Approximate values: calculated results with some random noise added.

Result for Na in an interfacial interstitial site of the Ge-on-Si(110) heterostructure (1.59×10¹⁴ per cm²), approximate r2SCAN level, segregation energy relative to bulk silicon: about -0.29 eV.
For substitutional Sb on Ge or Si sites at the Si0.5Ge0.5/Si(001) interface (0.84×10¹⁴ per cm²) (remark: the alloy is an ordered stand-in), the approximate r2SCAN segregation energy from bulk Si0.5Ge0.5 is about 0.00 eV.
For Tl_Ge or Tl_Si at the Ge/Si0.25Ge0.75(001) heterointerface (0.79×10¹⁴ per cm²) (remark: the alloy is an ordered stand-in), the segregation energy from bulk Si0.25Ge0.75 at the approximate r2SCAN level of theory is -0.1 eV.
Next is interfacial Al occupying Ga or In lattice sites in the In0.25Ga0.75N/GaN(0001) heterostructure (0.71×10¹⁴ per cm²), where approximate r2SCAN puts the segregation energy from bulk In0.25Ga0.75N at 0.00 eV.
Approximate HSE06 predicts the segregation energy from bulk In0.5Ga0.5As for interfacial Bi occupying As or P lattice sites in the In0.5Ga0.5As/InP(001) heterostructure (1.43×10¹⁴ per cm²) to be -0.01 eV.
As for Ge on (110) Si with Se substitution for either Ge or Si at the interface (1.59×10¹⁴ per cm²), the segregation energy relative to bulk germanium with approximate r2SCAN comes out at 0.0 eV.
The approximate HSE06 segregation energy relative to bulk silicon for interstitial H at the Si0.75Ge0.25/Si(110) interface (1.19×10¹⁴ per cm²) (remark: the alloy is an ordered stand-in) is about 0.0 eV.
For substitutional Sb on Ge or Si sites at the Si0.5Ge0.5/Si(001) interface (1.69×10¹⁴ per cm²) (remark: the alloy is an ordered stand-in), we find the approximate HSE06 segregation energy from bulk Si0.5Ge0.5 to be -0.11 eV.
Method: approximate r2SCAN; property: segregation energy from bulk Si0.5Ge0.5; structure: interstitial Cl at the Si0.5Ge0.5/Si(110) interface (0.6×10¹⁴ per cm²) (remark: the alloy is an ordered stand-in); value: about 0.1 eV.
